Estimates only: a machine-learned model predicted what each named method would give, and no value below is a calculation or measurement. Some random noise has been added.

If ML-estimated HSE06 is used for substitutional Te on the O site and the W interstitial on neighbouring sites in ZrO2 (P21/c), the resulting binding energy (cost of moving the two defects far apart, all species neutral) is about -0.2 eV.
For the Ni_i defect with a vacancy left by a missing Sn atom as its nearest neighbour in SnO2 (P42/mnm), the defect binding energy (pair and separate parts all uncharged, positive means bound) at the ML-estimated HSE06 level of theory is about 8.8 eV.
For reference, the ML-estimated HSE06 binding energy (energy released when two neutral defects form a neutral pair) for the nearest-neighbour pair of an interstitial Au atom and the Sb-on-Ga substitution in zinc-blende GaAs is 0.6 eV.
In the ML-estimated HSE06 description of a pair of adjacent defects in CeO2 comprising interstitial Ru and one C atom in an interstitial position, the binding energy (separated minus paired, all defects neutral) is about 2.76 eV.
The ML-estimated HSE06 value of the defect-pair binding energy (all species neutral, positive for attraction) for the nearest-neighbour pair of one Ta atom adsorbed on the sheet and a single Ta adatom in monolayer WSe2 is 0.7 eV.
Here the binding energy (energy released when two neutral defects form a neutral pair) for one Ti atom in an interstitial position next to Ca on a host lattice site in C is given by ML-estimated HSE06 as 7.23 eV.
For interstitial Cr in the first coordination shell of the As_Ge substitutional defect in GeO2 (P3121), the pairing energy (isolated neutral defects minus neutral pair, positive if bound) expected from ML-estimated HSE06 is about 1.3 eV.
The binding energy (separated minus paired, all defects neutral) that ML-estimated HSE06 assigns to diamond with a single Co interstitial sitting right next to Bi occupying one C site is 1.6 eV.
With exchange and correlation described by ML-estimated HSE06, the defect-defect binding energy for one Ag atom in an interstitial position with the Pd_Ge substitutional defect as its nearest neighbour in rutile GeO2 (remark: all defects neutral) is 2.9 eV.
In ML-estimated HSE06, the binding energy (neutral pair relative to its separate neutral parts, positive if bound) associated with the nearest-neighbour pair of interstitial H and the Ga-on-Zr substitution in ZrSiO4 is about 5.5 eV.
With the ML-estimated HSE06 functional, the binding energy (energy released when two neutral defects form a neutral pair) for one Li atom in an interstitial position as a nearest neighbour of a single Br atom replacing N in wurtzite AlN works out to 0.2 eV.
The entry for an extra Pt atom between lattice sites with substitutional Ge on the Sc site as its nearest neighbour in bixbyite Sc2O3 records the ML-estimated HSE06 defect binding energy (pair and separate parts all uncharged, positive means bound) as about 2.4 eV.
The table lists the ML-estimated HSE06 binding energy (cost of moving the two defects far apart, all species neutral) for one Sr atom in place of a host Te atom immediately neighbouring S on the Mo sublattice in monolayer MoTe2 as 2.14 eV.
The ML-estimated HSE06 number for the defect-pair binding energy (all species neutral, positive for attraction) of the nearest-neighbour configuration of P substituting for Se and an extra O atom on the monolayer in monolayer WSe2 is 2.2 eV.
If you need the defect-pair binding energy (all species neutral, positive for attraction) for a defect pair in β-Ga2O3 with one Cl atom in place of a host O atom next to interstitial Ta, ML-estimated HSE06 gives -1.80 eV.
The ML-estimated HSE06 result for the pair dissociation energy (energy needed to split the neutral pair into isolated neutral defects) of the nearest-neighbour configuration of B at an interstitial site and the Na_i defect in β-Ga2O3 is about -0.2 eV.
The ML-estimated HSE06 prediction for the pair binding energy (neutral charge states, negative if unbound) of wurtzite ZnO containing Zr at an interstitial site and interstitial Fe as nearest neighbours is 0.61 eV.
